Ir9Fe6Mg25 (P4/mcc), Mg_Ir–Ir_Mg double antisite, charge: 0
functional: ML-r2SCAN
energy cost of swapping two nearby atoms: 1.30 eV

GaPtSr (Pnma), Ga_Pt–Pt_Ga double antisite, charge: 0
functional: ML-r2SCAN
energy cost of swapping two nearby atoms: 1.06 eV

Na2Rh2US6 (C2/m), Na and U on each other's sites, charge: 0
functional: ML-r2SCAN+rVV10
energy cost of swapping two nearby atoms: 1.54 eV

MoW4O12 (I4/mmm), Mo_W–W_Mo double antisite, charge: 0
functional: ML-r2SCAN
energy cost of swapping two nearby atoms: -0.18 eV

Sc2BrN (P6_3/mmc), Br_Sc–Sc_Br double antisite, charge: 0
functional: ML-r2SCAN
energy cost of swapping two nearby atoms: 5.95 eV

MgCa6Se2S5 (P-3m1), S_Ca–Ca_S double antisite, charge: 0
functional: ML-r2SCAN
energy cost of swapping two nearby atoms: 7.82 eV

SrHfS3 (strontium hafnium sulfide) (I4), Sr_Hf–Hf_Sr double antisite, charge: 0
functional: ML-r2SCAN
energy cost of swapping two nearby atoms: 2.54 eV

Zn2SrAs2 (I4/mmm), Zn_As–As_Zn double antisite, charge: 0
functional: ML-r2SCAN
energy cost of swapping two nearby atoms: 2.84 eV

Ru9Ga2In (P-6m2), In_Ru–Ru_In double antisite, charge: 0
functional: ML-r2SCAN
energy cost of swapping two nearby atoms: 0.60 eV

Zn5Ti (Cmmm), Ti_Zn–Zn_Ti double antisite, charge: 0
functional: ML-r2SCAN
energy cost of swapping two nearby atoms: 1.15 eV

Ag3Pd12Mo (P4/mmm), Ag_Pd–Pd_Ag double antisite, charge: 0
functional: ML-r2SCAN
energy cost of swapping two nearby atoms: -0.12 eV

Os2Hg2O7 (P-43m), Hg_Os–Os_Hg double antisite, charge: 0
functional: ML-r2SCAN+U
energy cost of swapping two nearby atoms: 3.19 eV

MgNa2Br4 (Pnma), Na_Mg–Mg_Na double antisite, charge: 0
functional: ML-r2SCAN
energy cost of swapping two nearby atoms: 0.92 eV

Ba(BF4)2 (barium tetrafluoroborate) (C2/m), B_Ba–Ba_B double antisite, charge: 0
functional: ML-r2SCAN
energy cost of swapping two nearby atoms: 5.98 eV

Sn2SbRh6 (Fd-3m), Sb_Rh–Rh_Sb double antisite, charge: 0
functional: ML-r2SCAN
energy cost of swapping two nearby atoms: 2.57 eV

Li2BeC3 (Pmma), C and Be on each other's sites, charge: 0
functional: ML-r2SCAN
energy cost of swapping two nearby atoms: 3.20 eV

BeZnSrN2 (Fmmm), Be_Sr–Sr_Be double antisite, charge: 0
functional: ML-r2SCAN
energy cost of swapping two nearby atoms: 4.45 eV

MgNi4Ga (F-43m), Ga and Mg on each other's sites, charge: 0
functional: ML-r2SCAN
energy cost of swapping two nearby atoms: 0.40 eV

Pu2C3-type lanthanum sesquicarbide, La_C–C_La double antisite, charge: 0
functional: ML-r2SCAN
energy cost of swapping two nearby atoms: 6.87 eV

AgZn2AlSe4 (I-42m), Ag and Zn on each other's sites, charge: 0
functional: ML-r2SCAN
energy cost of swapping two nearby atoms: 0.36 eV

Ce<sub>2</sub>InGe<sub>2</sub> (P4/mbm), single Ge ↔ Ce site swap, charge: 0
functional: ML-r2SCAN
energy cost of swapping two nearby atoms: 3.38 eV

CeGe3O8 (P-1), Ce and Ge on each other's sites, charge: 0
functional: ML-r2SCAN
energy cost of swapping two nearby atoms: 2.52 eV

La2CoP (Amm2), P and La on each other's sites, charge: 0
functional: ML-r2SCAN
energy cost of swapping two nearby atoms: 4.50 eV

CuRh2 (Fd-3m), Rh and Cu on each other's sites, charge: 0
functional: ML-r2SCAN
energy cost of swapping two nearby atoms: 0.17 eV

CsNaLi7Cr7Te15 (P-3m1), Te and Li on each other's sites, charge: 0
functional: ML-r2SCAN+rVV10
energy cost of swapping two nearby atoms: 3.09 eV

Sn2Pt9Mg (P4/mmm), Sn_Mg–Mg_Sn double antisite, charge: 0
functional: ML-r2SCAN
energy cost of swapping two nearby atoms: 0.15 eV

NaAlC2O6 (R-3), O_C–C_O double antisite, charge: 0
functional: ML-r2SCAN
energy cost of swapping two nearby atoms: 8.81 eV

CaZn31O16S16 (C2), Zn and Ca on each other's sites, charge: 0
functional: ML-r2SCAN
energy cost of swapping two nearby atoms: -0.17 eV

MoTa8N15 (C2/m), Ta_Mo–Mo_Ta double antisite, charge: 0
functional: ML-r2SCAN
energy cost of swapping two nearby atoms: -0.21 eV

SmZnHgTl (F-43m), Hg and Tl on each other's sites, charge: 0
functional: ML-r2SCAN
energy cost of swapping two nearby atoms: 0.03 eV

Ca5Al3Hf3 (P6_3/mmc), Al_Hf–Hf_Al double antisite, charge: 0
functional: ML-r2SCAN
energy cost of swapping two nearby atoms: 1.03 eV

Ga2GeSe4 (P-3m1), Ga_Ge–Ge_Ga double antisite, charge: 0
functional: ML-r2SCAN
energy cost of swapping two nearby atoms: 0.56 eV